These calculated values have been blurred a little, so none is exact.

The approximate r2SCAN data give the solute-vacancy binding energy (positive if they attract) for vacancy-mediated Mn diffusion on the Mo sublattice in Mo as 0.0 eV.
Density functional theory with approximate r2SCAN (Ansatz, relaxing) puts the segregation energy per defect for the Co Σ5(210) grain boundary with B at interstitial site 1 at about -2.22 eV.
Based on approximate r2SCAN, the energy relative to the main interface site (in place of Si, in the second atomic layer of Si0.75Ge0.25) for a substitutional Te impurity (Ge or Si site) at the Si$_{0.75}$Ge$_{0.25}$-on-Si(001) interface (at a coverage of 1.69 × 10¹⁴ atoms cm⁻²) (remark: the alloy is an ordered stand-in) is estimated at 0.07 eV.
Next is the InAs/GaSb(001) heterojunction with an interfacial Al_Ga defect (at a coverage of 1.33 × 10¹⁴ atoms cm⁻²), where approximate HSE06 puts the segregation energy (from the interior of GaSb) at -0.1 eV.
Our approximate HSE06 estimate of the migration barrier (in all three dimensions) for vacancy-mediated F diffusion on the O sublattice in bixbyite In$_{2}$O$_{3}$ (+3 charge state) (remark: The guest and the vacancy have formal charges of one sign, so they may repel, and be kept together only by the definition) is 0.97 eV.
Density functional theory with approximate r2SCAN puts the migration barrier (along [0 1 0]) for diffusion of interstitial Mg in β-Ga$_{2}$O$_{3}$ (+2 charge state) at about 0.61 eV.
For Co$_{2}$Si on top of Si(001), with Au segregation (remark: this method failed its lab check), approximate r2SCAN with HSE06 band edges gives the electron barrier as about 1.02 eV.
For the segregation energy per defect of the Cu Σ27(115) GB with S segregated to the large-volume substitutional site, approximate r2SCAN (VASP, on a learned potential's structure, cutoff ev: 450, mesh ang: 32) yields 0.0 eV.
Approximate r2SCAN puts the segregation energy (from the interior of In0.5Ga0.5P) for Te substituting for As or P at the In$_{0.5}$Ga$_{0.5}$P/GaAs(001) interface (at a coverage of 1.56 × 10¹⁴ atoms cm⁻²) at about 0.00 eV.
